All results below come from a machine-learned surrogate that estimates what the named method would give; none is a calculation or measurement. Some random noise has been added.

For the (Sn$_\text{Ge}$–Ga$_\text{Ge}$) defect complex in zinc-blende SiGe (atomically ordered alloy), the E$_{bind}$ (positive if bound) for neutral pair from neutral constituents at the ML-estimated HSE06 hybrid DFT level of theory is 0.21 eV.
Within ML-estimated HSE06 hybrid DFT, the complex binding energy (energy released on pairing) for neutral pair from neutral constituents for a complex of Ta in an interstitial position and Sc in an interstitial position in zinc-blende SiGe (ordered alloy structure) comes to 1.2 eV.
At the ML-estimated HSE06 hybrid DFT level, the pair binding energy (energy released on pairing) for neutral pair from neutral constituents for a La–Fe defect pair (La_Ge–Fe_Ge) in α-Ge is 1.9 eV.
In this work, the binding energy of the complex for neutral defects (energy cost of separating the pair) for the complex formed by a substitutional H impurity and N in an interstitial position (H_Ge–N_i) in α-Ge at the ML-estimated HSE06 hybrid DFT level is about 2.4 eV.
With ML-estimated HSE06 hybrid DFT, the association energy (neutral pair from neutral constituents, positive if bound) for an iron interstitial defect adjacent to a palladium interstitial defect in diamond cubic Si (Fd$\bar{3}$m) is 0.9 eV.
According to ML-estimated HSE06 hybrid DFT, the binding energy of the complex (positive = bound) for neutral pair from neutral constituents for the cobalt-antimony pair (Coᵢ–Sb_Ge) in Ge equals 0.1 eV.
